Estimated by a model fitted to DFT

## Si2N2O [Cmc21], Cr interstitial directly beside a vacancy on the N sublattice
surrogate HSE06 results
complex binding energy, v_N(-1) + Cr_i(+1) → v_N–Cr_i(0): 3.53 eV

## Ni [Fm-3m], Se on Ni moving with a neighbouring V_Ni, fcc
ML-estimated r2SCAN results
rate-limiting migration barrier: 1.23 eV